# Neural-network predictions for real and hypothetical materials

- LiAlS₂ (Pna2₁): ML-DFT (r2SCAN) electronic permittivity 4.0
- amorphous As28Si15Se29Te28: ML-r²SCAN+D3 (remark: a learned potential made the glass) formation energy -0.1 eV/atom
- Cu₂NiO₄ (C2/c): ML-r²SCAN+U estimated band gap 0.6 eV
- R-3m RbNdSe2(10-14) on F-43m AlSb(110): ML-r²SCAN+rVV10 with HSE06 band edges (remark: 4f levels left out) valence offset (film less substrate) -1.2 eV